Machine-learning estimates, not calculations

Interstitial Ti diffusion in Ge (net charge 0) was studied in ML-estimated r2SCAN meta-GGA, where its migration barrier equals 1.1 eV.
Within ML-predicted HSE06 hybrid DFT, Ga_Zr-O_Zr in monoclinic ZrO₂ in P2₁/c, monoclinic (remark: shallow levels aren't counted) is found to have a (-3/-5) thermodynamic transition level below the conduction band edge of 0.78 eV.
Zn_Ga-Niᵢ in GaP was studied in ML-predicted HSE06 hybrid DFT (remark: shallow levels aren't counted), where its (+1/0) thermodynamic transition level above the valence band edge equals 0.44 eV.
Cuᵢ-Niᵢ in Si was studied in ML-estimated HSE06 hybrid DFT, where its E_bind ((Cuᵢ–Niᵢ)⁺¹ from Cuᵢ⁺¹ + Niᵢ⁰, > 0 is attractive) equals 0.12 eV.
Be_Al-Ta_Al in alpha-Al₂O₃ was studied in ML-predicted HSE06 hybrid DFT, where its E_bind (Fermi energy at the conduction band edge, > 0 is attractive) equals -0.51 eV.
Within ML-predicted HSE06 hybrid DFT, C_N-Nb_B in c-BN is found to have an E_bind (neutral pair from neutral constituents, > 0 is attractive) of 3.95 eV.
Within ML-predicted HSE06 hybrid DFT, Be_Si-Mnᵢ in 4H-SiC (remark: shallow levels aren't counted) is found to have a (+1/0) thermodynamic transition level above the valence band edge of 1.33 eV.
Within surrogate HSE06 hybrid DFT, Al_Cd-Sr_Cd in CdTe is found to have an E_bind (neutral pair from neutral constituents, > 0 is attractive) of 0.12 eV.
Within ML-estimated r2SCAN meta-GGA, H migration by the interstitial mechanism in BAs in F-43m (zinc-blende, charge +1) is found to have a migration barrier of 0.64 eV.
Vacancy-mediated N diffusion on the O sublattice in ZnO (singly negative) was studied in estimated r2SCAN meta-GGA, where its migration barrier equals 2.69 eV.
Within ML-estimated HSE06 hybrid DFT, Sr_Ga-v_Ga in GaN is found to have an E_bind ((Sr_Ga–v_Ga)⁻² from Sr_Ga⁻¹ + v_Ga⁻¹, > 0 is attractive) of 0.6 eV.
Interstitial Pd diffusion in YF₃ in Pnma, orthorhombic (orthorhombic, doubly positive) was studied in ML-estimated HSE06 hybrid DFT, where its migration barrier equals 1.87 eV.
Vacancy-mediated Re diffusion on the Al sublattice in AlN (singly positive) was studied in estimated r2SCAN meta-GGA, where its migration barrier equals 3.32 eV.
Ta_Al-Naᵢ in AlAs was studied in ML-estimated HSE06 hybrid DFT, where its E_bind ((Ta_Al–Naᵢ)⁺³ from Ta_Al⁺² + Naᵢ⁺¹, > 0 is attractive) equals -0.63 eV.
Ga_Si-K_Si in alpha-quartz SiO₂ was studied in surrogate HSE06 hybrid DFT, where its E_bind ((Ga_Si–K_Si)⁺¹ from Ga_Si⁰ + K_Si⁺¹, > 0 is attractive) equals 1.64 eV.
P_O-Si_Al in rhombohedral LaAlO₃ was studied in estimated HSE06 hybrid DFT (remark: shallow levels aren't counted), where its (+6/+4) thermodynamic transition level above the valence band edge equals 1.28 eV.